Machine-learning estimates, not calculations

compound & space group & case & functional & complex binding energy for Se$_\text{O}^{×}$ + W$_\text{In}^{•••}$ → (Se$_\text{O}$-W$_\text{In}$)$^{•••}$ (positive = bound) [eV] \\
\hline
bixbyite In2O3 & Ia-3 & Se on O's site next to W on In's site & ML-HSE06 & 0.09 \\